A fitted model's guesses.

formula  symmetry  functional  result
tetragonal Ta4NiAl  P4/mcc  ML-r²SCAN  imaginary part of the dielectric constant due to interband transitions at 1 eV 39.2
orthorhombic CrVO2I2  Pmm2  ML-r2SCAN+U+rVV10 shifted to the HSE06 gap  E_onset (direct absorption, α = 10/μm) 2.45 eV